The following values are all machine-learning estimates of the named functional's results, rather than calculations or measurements. Some random noise has been added.

According to ML-estimated HSE06, the binding energy (positive if they attract) (between neutral defects) for the indium-oxygen pair (In_Si–O_i) in zinc blende SiGe (ordered alloy) equals 0.7 eV.
For the defect in germanium made by adding the Na interstitial to a vacant site bordered by three N in substitutional positions (remark: all defects neutral), the stepwise interstitial binding energy at the ML-estimated HSE06 level of theory is about 3.8 eV.
Estimated Eb for neutral pair from neutral constituents (> 0 is attractive) for chromium incorporated on the germanium sublattice paired with fluorine at an interstitial site in zinc blende Si0.5Ge0.5 (F-43m, cubic, an ordered alloy) (ML-estimated HSE06): 1.2 eV.
Here the binding energy (positive if they attract) (between neutral defects) for a Re-on-Ge substitution neighboring a Pd interstitial in zinc-blende Si₀.₅Ge₀.₅ (ordered arrangement of the alloy atoms) is given by ML-estimated HSE06 as about 1.4 eV.
When the Zn_Ge-Zr_i complex in diamond-cubic Ge is treated with ML-estimated HSE06, the E_b (positive = bound) for neutral pair from neutral constituents is 1.8 eV.
The ML-estimated HSE06 number for the binding energy (> 0 is attractive) for neutral defects of In on Ge's site next to interstitial Zr in zinc-blende SiGe (F-43m, an ordered alloy) is about 1.8 eV.
If you need the neutral-interstitial binding energy for a single Na interstitial attached to a vacant site bordered by one As in substitutional positions in Si-I, ML-estimated HSE06 gives 2.54 eV.
In the ML-estimated HSE06 description of the Na_Si-Zr_Si associate in Si, the E_b (neutral defects, positive = bound) is 2.48 eV.
